Approximate values from a learned model for materials that may not exist (not first-principles results).

[ML-HSE06 on a learned potential's paths] Cr1 Mg1 O4 in No. 14, magnesium diffusion via vacancies, ion charge: 2, path: the easiest: diffusion energy barrier = 1.38 eV
[ML-r²SCAN+U] Mo1 O6 Sr3 in No. 148: electron effective mass = 2.13 m₀
[ML-DFT-r2SCAN] Ba2 Cr10 Ra3 S20 in No. 62: E_form = -1.45 eV per atom
[ML-r²SCAN with HSE06 band edges] Mg9Ag6Sb8 in F-43m, W on Sb's site (remark: further charges may be stable): trap level Et − Ev (+/0) = 0.10 eV